Properties predicted by machine learning for real and hypothetical materials (not first-principles results):

Task: estimate the ML-HSE06 + SOC result for AlAs0.0625Sb0.9375/In0.5625Al0.4375As0.125Sb0.875 on InAs(110).
Answer: predicted first layer's gap 1.45 eV